Surrogate-model predictions for real and hypothetical materials.

[ML-r²SCAN] trigonal TlAl11As12 (P3m1): electronic permittivity by r2SCAN = 8.9
[ML-r2SCAN+U and HSE06] monoclinic FeAlO(PO4) (P21/c): electronic permittivity = 2.58
[ML-r²SCAN] orthorhombic Ta2MoPb2O10 (Ima2): electronic permittivity by r2SCAN = 5.44
[ML-r²SCAN] trigonal CsMgAsO3 (P-3): electronic permittivity by r2SCAN = 2.85
[ML-HSE] Na3Y3TeS8 (R-3m): electronic permittivity = 5.41
[ML-r2SCAN and r2SCAN+rVV10] monoclinic BaNi3Se4 (P21/m): electronic permittivity = 11.4
[ML-r²SCAN] rhombohedral In14Te13Po8 (R-3): electronic permittivity by r2SCAN = 13.3
[ML-r²SCAN] cubic Zr(SeO3)2 (Pa-3): electronic permittivity by r2SCAN = 3.36
[ML-HSE] orthorhombic KLiAlGaH8 (Pnma): electronic permittivity = 2.75
[ML-HSE] tetragonal SrLa2SiO6 (P-4m2): electronic permittivity = 3.56
[ML-HSE06, on the structure from r2SCAN+U] orthorhombic RbGaO2 (Pbca): electronic permittivity = 2.88
[ML-r²SCAN] Tl2TiF6 (R3): electronic permittivity = 3.00
[ML-r2SCAN+U and HSE06] MnSc2GeO6 (R3): electronic permittivity = 4.05
[ML-r2SCAN+U] trigonal BiCoTeO6 (P-31c): electronic permittivity = 5.42
[ML-HSE] rhombohedral Gd3ScO6 (R-3): electronic permittivity = 3.75
[ML-r²SCAN] triclinic Ca2TlPt3Cl2O5 (P-1): electronic permittivity = 6.47
[ML-r²SCAN] Ca7Mg2N6 (C2/m): electronic permittivity by r2SCAN = 5.54
[ML-r²SCAN] rhombohedral NaCu3Te2 (R-3m): electronic permittivity by r2SCAN = 10.2
[ML-HSE] NaTlUBr6 (P-31c): electronic permittivity = 3.32
[ML-HSE] trigonal Ni2GeMo2IrO13 (P-31c): electronic permittivity = 5.93
[ML-r²SCAN] triclinic Sn2PdF6 (P-1): electronic permittivity = 3.60
[ML-r²SCAN] tetragonal Ca3ZnON2 (P4/mmm): electronic permittivity = 5.11
[ML-HSE] monoclinic Rb2MoO4: electronic permittivity = 2.56
[ML-HSE] orthorhombic Zr2CuC3N7 (Immm): electronic permittivity = 4.99
[ML-HSE] orthorhombic LiClO4 (Cmcm): electronic permittivity = 2.34
[ML-r²SCAN] rhombohedral BaZr4(SbO4)6 (R-3): electronic permittivity = 3.68
[ML-r²SCAN] orthorhombic PdSeO3 (Pnma): electronic permittivity = 5.42
[ML-r²SCAN] monoclinic PrNdGa2Se3S3 (C2/c): electronic permittivity = 6.69
[ML-r²SCAN] tetragonal BaPbZrGeO6 (P4mm): electronic permittivity by r2SCAN = 4.99
[ML-HSE06, on the structure from r2SCAN] cubic Lu2Ti2O7 (Fd-3m): electronic permittivity in HSE06 = 5.02
[ML-HSE] triclinic C5H8LiNO4 (P1): electronic permittivity = 2.39
[ML-r²SCAN] tetragonal RbAg3S2 (I-4m2): electronic permittivity by r2SCAN = 6.25